These calculated values have been blurred a little, so none is exact.

In this work, the electron barrier for an I4/mcm Hf2Ge (211) contact on P4_2/mnm SnO2 (100) (remark: this method failed a lab check: a barrier's change between two metals on one substrate) at the approximate r²SCAN+rVV10 with HSE06 band edges level is -0.32 eV.
The table lists the approximate r²SCAN with hybrid band edges electron barrier for amorphous Y0.8Si0.2O1.37N0.15 on GaN (remark: a learned potential made the glass; this method failed a lab check: barrier for electrons) as 1.8 eV.
Modelling Yb3Si5 on 4H-SiC(0001) (remark: this method failed its lab check) with approximate r²SCAN with HSE06 band edges, one finds that the electron barrier is about 1.41 eV.
For reference, the approximate r²SCAN+rVV10 with HSE06 band edges electron barrier for Cmcm ScGe(010) on Pmc21 AlInN2(010) [wurtzite (10-10)] (remark: this method failed a lab check: a barrier's change between two metals on one substrate) is about 0.8 eV.
Using approximate r²SCAN with HSE06 band edges, we find that the electron barrier for Ca2N on BeTe(110) (remark: this method failed its lab check) is 1.56 eV.
[approximate r²SCAN with hybrid band edges] The electron barrier for amorphous Ga0.8Zn0.2O1.4 deposited on InP (remark: a learned potential made the glass; this method failed its lab check) is about 0.60 eV.
For Fm-3m Ca(100) on P4/nmm SnO(001) (remark: this method failed a lab check: a barrier's change between two metals on one substrate), the approximate r²SCAN+rVV10 with HSE06 band edges electron barrier is about -0.2 eV.
Estimated electron barrier for PtGa2 on Si(110) (remark: this method failed its lab check) (approximate r²SCAN with HSE06 band edges): 0.5 eV.
Checked the approximate r²SCAN+rVV10 with HSE06 band edges electron barrier for the Ce (111)/LiCl (110) interface and got 2.40 eV.
Within the approximate r²SCAN+rVV10 with HSE06 band edges approximation, the electron barrier for the 1L ZrSe2/Pd (111) interface (remark: this method failed a lab check: a barrier's change between two contacts, against spectra) takes the value 0.3 eV.
The table lists the approximate r²SCAN with HSE06 band edges electron barrier for a film of RuAl on c-BN (110) (remark: this method failed its lab check) as 3.15 eV.
In approximate r²SCAN+rVV10 with HSE06 band edges, the electron barrier associated with the 1L GeSe/Pd (111) interface (remark: this method failed a lab check: a barrier's change between two contacts, against spectra) is about 0.4 eV.
Approximate r²SCAN+rVV10 with HSE06 band edges electron barrier for a Pm-3m BaNbO3 (111) contact on R-3m YOF (0001) (remark: this method failed a lab check: a barrier's change between two metals on one substrate): 1.96 eV.
Applied to amorphous Si0.8Ta0.2O2.1 deposited on GaN (remark: a learned potential made the glass; this method failed a lab check: barrier for electrons), approximate r²SCAN with hybrid band edges gives the electron barrier as about 2.97 eV.
Here the electron barrier for a film of YTe on SiGe (110) (remark: this method failed its lab check) is given by approximate r²SCAN with HSE06 band edges as about 0.9 eV.
The approximate r²SCAN with HSE06 band edges result for the electron barrier of a film of NbIr on AlGaSb2 (110) (remark: this method failed its lab check) is about 0.60 eV.
